Machine-learning estimates, not calculations

With estimated HSE, we obtain for As on Si's site next to Sn on Si's site in 3C-SiC (space group F-43m) an association energy (neutral defects, positive means attraction) of -0.05 eV.
Calculations on the Ag–N complex (Ag_Hf–N_O) in HfO2 (hafnia) (space group Pca2_1, no. 29) with surrogate HSE yield an association energy (Fermi level in the middle of the gap, positive means attraction) of -0.49 eV.